A fitted model's guesses for known or invented materials (not calculations):

compound  symmetry  case  method  remark  result
BaAg2GeTeSe3  P1  -  ML-hybrid DFT (HSE06)  -  electronic permittivity 7.1
BeAu5  P-31m  -  ML-DFT (r2SCAN)  -  formation energy 0.0 eV per atom
Mg5Pt4Zr  P4/mmm  (101) surface  ML-DFT (r2SCAN)  -  surface energy 1.5 J/m²
Ba2AlIO6  Fm-3m  -  ML-r2SCAN+rVV10  -  mean electron effective mass 0.4 electron masses
Fe3Co2NiB24  I4/mcm  -  ML-DFT (r2SCAN)  -  formation energy 0.0 eV per atom
gallium(II) telluride (GaTe)  C2/m  temperature: 300  ML-r2SCAN+rVV10  -  mean lattice thermal conductivity with one isotope of each element at 300 K by the Boltzmann equation in r2SCAN 6 W/(m K)
single-layer SnSe2 in contact with Ca2N  -  -  ML-r2SCAN+rVV10  -  unrelaxed work of separation 2.7 J/m²
Cu2As on InGaAs2(001)  -  -  ML-DFT (r2SCAN)  -  interface energy 0.5 J/m²
I4/m Nb4N5 (100) deposited on P63mc ZnO (11-20)  -  -  ML-r2SCAN+rVV10  this method failed a lab check  work of separation 1.9 J/m²
P6/mmm VB2 (10-11)/P-3m1 ZrSe2 (0001)  -  -  ML-r2SCAN+rVV10 with HSE06 band edges  this method failed a lab check  electron barrier 0.1 eV
amorphous Si0.69B0.16La0.08Zn0.07O1.81  -  -  ML-r2SCAN+rVV10  a learned potential made the glass  Young's modulus 56 GPa
alunite (KAl3(SO4)2(OH)6)  -  -  ML-DFT (r2SCAN)  -  electronic permittivity 2.5
copper(II) titanate (CuTiO3)  P1  -  ML-r2SCAN+U and HSE06  -  electronic permittivity 5.4
Nb3S4  P-1  (1 0 0) surface plane  ML-r2SCAN+rVV10  -  surface energy 0.8 J/m²
a-ZrO2 with a largely disordered Hf3Cr metal gate, interfacial oxygen 4.5 nm⁻²  -  -  ML-DFT (r2SCAN)  a learned potential made the glass  unrelaxed work of separation 4.1 J/m²
olivine-type Mg2SiO4 (100) covered by Au (111)  -  -  ML-r2SCAN+rVV10 with HSE06 band edges  -  electron barrier 4.4 eV